Learned estimates of DFT results.

[ML-r2SCAN] monoclinic Sr2Pt5Nb in Cm, No. 8: cohesive energy with spin-orbit coupling = 5.2 eV/atom
[ML-r2SCAN] RuPdZnAl in F-43m: cohesive energy with spin-orbit coupling = 4.5 eV/atom
[ML-r2SCAN+rVV10] orthorhombic La2ZrS5 in Pnma, No. 62: cohesive energy with spin-orbit coupling = 6.0 eV/atom
[ML-r2SCAN] triclinic Sr3Mn2CuO7 in P-1, No. 2: cohesive energy with spin-orbit coupling = 5.2 eV/atom
[ML-r2SCAN] tetragonal Ba2Ir3PtAs4 in P-4m2, No. 115: cohesive energy with spin-orbit coupling = 4.7 eV/atom
[ML-r2SCAN] La2Rh4Sn3 in Cmce: cohesive energy with spin-orbit coupling = 5.0 eV/atom
[ML-r2SCAN+rVV10] orthorhombic KScP2S6 in Fdd2, No. 43: cohesive energy with spin-orbit coupling = 4.1 eV/atom
[ML-r2SCAN] FeZn5Au4 in P4/mmm: cohesive energy with spin-orbit coupling = 2.8 eV/atom
[ML-r2SCAN] Hf6Si2Bi in Immm: cohesive energy with spin-orbit coupling = 5.8 eV/atom
[ML-r2SCAN+rVV10] monoclinic BaPt2BiSb in P2_1/m, No. 11: cohesive energy with spin-orbit coupling = 4.4 eV/atom
[ML-r2SCAN] tetragonal Cu2Ni2Pt5 in I4/mmm, No. 139: cohesive energy with spin-orbit coupling = 4.9 eV/atom
[ML-r2SCAN] orthorhombic NbRu6In5 in Cmmm, No. 65: cohesive energy with spin-orbit coupling = 4.7 eV/atom
[ML-r2SCAN] NiIr5In in P4/mmm: cohesive energy with spin-orbit coupling = 5.5 eV/atom
[ML-r2SCAN] orthorhombic V12RhSn3 in Pmmm, No. 47: cohesive energy with spin-orbit coupling = 4.5 eV/atom
[ML-r2SCAN+rVV10] LaInAs2 in P4/mmm: cohesive energy with spin-orbit coupling = 4.1 eV/atom
[ML-r2SCAN] hexagonal Ba2Au3Y6 in P-62m, No. 189: cohesive energy with spin-orbit coupling = 4.1 eV/atom
[ML-r2SCAN+rVV10] N15H15La in P63/m: cohesive energy with spin-orbit coupling = 3.8 eV/atom
[ML-r2SCAN] Ta2Nb5Au in I4/mmm: cohesive energy with spin-orbit coupling = 6.4 eV/atom
[ML-r2SCAN] monoclinic TiAgTeP3O12 in C2/c, No. 15: cohesive energy with spin-orbit coupling = 5.1 eV/atom
[ML-r2SCAN] VCoPt in Imm2: cohesive energy with spin-orbit coupling = 5.1 eV/atom
[ML-r2SCAN] tetragonal Co15PtZn4 in P4/mmm, No. 123: cohesive energy with spin-orbit coupling = 4.0 eV/atom
[ML-r2SCAN] orthorhombic CrIr5 in Cmmm, No. 65: cohesive energy with spin-orbit coupling = 6.1 eV/atom
[ML-r2SCAN] orthorhombic Ca6NiAg6Pd in Pba2, No. 32: cohesive energy with spin-orbit coupling = 3.1 eV/atom
[ML-r2SCAN] trigonal HgCrIO6 in P312, No. 149: cohesive energy with spin-orbit coupling = 3.4 eV/atom